We used a machine-learned model to estimate what the named method would give for every value below; these are not calculations or measurements. Some random noise has been added.

The ML-predicted r2SCAN work of separation (relaxed, with the impurity staying on whichever surface gives the lower energy) for the Ni(111)/N-ended ε-TaN-type TaN(11-21) stack with 4.8e14 O atoms per square centimetre between the layers (remark: not checked against measurements) is 1.5 J/m².
For reference, the ML-predicted r2SCAN work of adhesion (energy per area to part the interface into relaxed surfaces, leaving the impurity where the energy is lower) for an overlayer of CuPd(110) on rock salt-type VN(001) with O at a dose of 6.6e14 cm^-2 at the buried interface (remark: not checked against measurements) is about 0.7 J/m2.
For reference, the ML-predicted r2SCAN+rVV10 work of separation after relaxation for the Rh(001)/La2SiO5(-101) (X1 oxyorthosilicate structure) interface with 2.8 atoms of O per square nanometre (remark: this method failed a lab check: a work of adhesion's change between two substrates) is about 1.4 J/m².
What does ML-predicted r2SCAN+rVV10 give for the separation energy per unit area (after relaxation, impurity kept on the side that minimizes the energy) of the Pb(111)/rock salt-type MgO(110) boundary decorated with Cr at a dose of 5.4e14 cm^-2 (remark: this method failed a lab check: a work of adhesion's change between two substrates)? 1.20 J/m².
